Estimated by a model fitted to DFT

[estimated r²SCAN+rVV10] tetragonal ZnGa2Se4(100) on top of orthorhombic CdP2(110): separation work = 0.27 J/m2
[estimated r²SCAN+rVV10] tetragonal PaAs2(001) on top of cubic CsHgF3(100) (remark: this method failed a lab check: work of separation): separation work = 2.65 J/m2
[estimated r²SCAN+rVV10] HfO2(210) (Pca21) on top of trigonal AlPO4(10-10): separation work = 1.7 J/m2
[estimated r²SCAN+rVV10] Fm-3m HoTe(100) on P4/nmm PrOCl(001) (remark: this method failed a lab check: work of separation): separation work = 0.3 J/m2
[estimated r²SCAN+rVV10] orthorhombic CuSbS2(001) on top of cubic BN(100): separation work = 1.11 J/m2
[estimated r²SCAN+rVV10] orthorhombic SrN6(011) on top of tetragonal XeF2(101): separation work = 0.32 J/m2
[estimated r²SCAN+rVV10] hexagonal Hf(0001) on top of orthorhombic YScO3(001) (remark: this method failed a lab check: work of separation): separation work = 2.49 J/m2
[estimated r²SCAN+rVV10] Fm-3m Pt(100) on Pmc21 InGaN2(010) [wurtzite (10-10)] (remark: this method failed a lab check: work of separation): separation work = 3.15 J/m2
[estimated r²SCAN+rVV10] cubic KTaO3(100) on top of cubic TlBr(100): separation work = 0.6 J/m2
[estimated r²SCAN+rVV10] cubic ScPd3(100) on top of cubic PbTe(100) (remark: this method failed a lab check: work of separation): separation work = 1.79 J/m2
[estimated r²SCAN+rVV10] Pm-3m Ni3Ge(100) on F-43m BAs(100) (remark: this method failed a lab check: work of separation): separation work = 4.12 J/m2
[estimated r²SCAN+rVV10] Pnma Cs2S(100) on Fd-3m Si(100): separation work = 0.88 J/m2
[estimated r²SCAN+rVV10] P63/mmc Tl(10-10) on Pnma PdGe(011): separation work = 1.44 J/m2
[estimated r²SCAN+rVV10] tetragonal Ga2AsP(112) [zincblende (110)] on top of cubic KH(110): separation work = 1.26 J/m2
[estimated r²SCAN+rVV10] tetragonal TaTe4(100) on top of monoclinic V2O5(001) (remark: this method failed a lab check: work of separation): separation work = 0.44 J/m2
[estimated r²SCAN+rVV10] cubic K2SnCl6(100) on top of cubic NaF(100): separation work = 0.19 J/m2